{"formula": "PtGeO₄", "sg": "C2/m", "case": "substitutional Al on the Ge site", "xc": "ML-HSE06 hybrid DFT", "remark": "further charges may be stable", "(0/-) CTL above the VBM [eV]": 0.82}
{"formula": "Al₂CaBa₂P₄", "sg": "C2/m", "case": "substitutional K on the Ba site", "xc": "ML-r2SCAN+rVV10 with HSE06 band edges", "remark": "further charges may be stable", "(0/-) CTL above the VBM [eV]": 0.05}
{"formula": "Ca4Nb2O9", "sg": "P21/c", "case": "Ti on Nb's site", "xc": "ML-HSE06 hybrid DFT", "remark": "further charges may be stable", "(0/-) CTL above the VBM [eV]": 1.14}
{"formula": "YGd₃K₂Cl₈", "sg": "P-1", "case": "Cl self-interstitial", "xc": "ML-HSE06 hybrid DFT", "remark": "further charges may be stable", "(0/-) CTL above the VBM [eV]": 0.62}
{"formula": "HfMg3Te4Se", "sg": "Ibam", "case": "Al on Hf's site", "xc": "ML-r2SCAN with HSE06 band edges", "remark": "further charges may be stable", "(0/-) CTL above the VBM [eV]": 0.30}
{"formula": "CuBi₂SbO₆", "sg": "P2₁/c", "case": "substitutional N on the O site", "xc": "ML-DD-RSH-CAM", "remark": "further charges may be stable", "(0/-) CTL above the VBM [eV]": 1.63}
{"formula": "Lu₄RaBa₃O₅F₁₀", "sg": "I4/mmm", "case": "vacancy on the Ba sublattice", "xc": "ML-r2SCAN with HSE06 band edges", "remark": "further charges may be stable", "(0/-) CTL above the VBM [eV]": 0.86}
{"formula": "MgSiAsP", "sg": "Cc", "case": "substitutional Al on the Si site", "xc": "ML-r2SCAN with HSE06 band edges", "remark": "further charges may be stable", "(0/-) CTL above the VBM [eV]": 0.10}
{"formula": "ZnO₂ (zinc dioxide)", "sg": "Imm2", "case": "vacancy on the Zn sublattice", "xc": "ML-r2SCAN with HSE06 band edges", "remark": "further charges may be stable", "(0/-) CTL above the VBM [eV]": 0.92}
{"formula": "ordered SnS₀.₅Se₀.₅", "sg": "R3m", "case": "vacancy on the S sublattice", "xc": "ML-DD-RSH-CAM", "remark": "further charges may be stable", "(0/-) CTL above the VBM [eV]": 0.24}
{"formula": "PNF₂", "sg": "Cmc2₁", "case": "substitutional S on the F site", "xc": "ML-HSE06 hybrid DFT", "remark": "further charges may be stable", "(0/-) CTL above the VBM [eV]": 3.34}
{"formula": "Cu2WS4", "sg": "I-42m", "case": "W on S's site", "xc": "ML-r2SCAN+rVV10 with HSE06 band edges", "remark": "further charges may be stable", "(0/-) CTL above the VBM [eV]": 1.80}
{"formula": "BiSr₂SbO₆", "sg": "P1", "case": "substitutional Li on the Sr site", "xc": "ML-r2SCAN with HSE06 band edges", "remark": "further charges may be stable", "(0/-) CTL above the VBM [eV]": 0.50}
{"formula": "SnF₄ (tin tetrafluoride)", "sg": "I4/mmm", "case": "substitutional Cr on the Sn site", "xc": "ML-r2SCAN+rVV10 with HSE06 band edges", "remark": "further charges may be stable", "(0/-) CTL above the VBM [eV]": 3.74}
{"formula": "GeSe₂ (germanium(IV) selenide)", "sg": "Fdd2", "case": "substitutional Al on the Ge site", "xc": "ML-HSE06 hybrid DFT", "remark": "further charges may be stable", "(0/-) CTL above the VBM [eV]": 0.55}
{"formula": "YC₃N₂H₆S", "sg": "P-1", "case": "vacancy on the H sublattice", "xc": "ML-DD-RSH-CAM", "remark": "further charges may be stable", "(0/-) CTL above the VBM [eV]": 4.82}